Estimates for ideal, clean interfaces

tetragonal CoGa3(111) deposited on trigonal CaMg2As2(10-11) was studied in ML-estimated r2SCAN+rVV10 (remark: this method failed a lab check: work of separation), where its work of separation equals 1 J/m².
Within ML-estimated r2SCAN+rVV10, the V(110)/LiYF4(101) (scheelite type) interface (remark: this method failed a lab check: a work of adhesion's change between two substrates) is found to have a work of separation of 0.76 J/m².
orthorhombic Nb5B6(010) deposited on orthorhombic BaPd(010) was studied in ML-estimated r2SCAN+rVV10, where its work of separation equals 2.11 J/m².
hexagonal BaAg5(10-10) deposited on orthorhombic Y3Ge5(010) was studied in ML-estimated r2SCAN+rVV10, where its work of separation equals 1.48 J/m².
anti-K2NiF4-type Ca4P2O(101) deposited on trigonal BeF2(10-10) was studied in ML-estimated r2SCAN+rVV10, where its work of separation equals 1.13 J/m².
tetragonal CoPt(101) deposited on pyrochlore Bi2Ir2O7(111) was studied in ML-estimated r2SCAN+rVV10, where its work of separation equals 2.2 J/m².
F-43m AlSb(111)A on Pnma SnS(100) was studied in ML-estimated r2SCAN+rVV10, where its work of separation equals 0.48 J/m².
Fm-3m VN(100) on Cmcm CaAg(111) was studied in ML-estimated r2SCAN+rVV10, where its work of separation equals 1.45 J/m².
Within ML-estimated r2SCAN+rVV10, hexagonal MgTe(10-10) deposited on TiO2(110) (P4_2/mnm) is found to have a work of separation of 0.59 J/m².
Within ML-estimated r2SCAN+rVV10, tetragonal NbPd3(112) deposited on cubic AcH2(111) is found to have a work of separation of 2.57 J/m².
the Tl(0001)/NbN(001) (rock salt type) interface was studied in ML-estimated r2SCAN+rVV10 (remark: this method has passed no lab check, and failed one on pairs that react), where its work of separation equals 1.05 J/m².
hexagonal NbB2(10-11) deposited on rhombohedral GeTe(11-20) was studied in ML-estimated r2SCAN+rVV10 (remark: this method failed a lab check: work of separation), where its work of separation equals 1.32 J/m².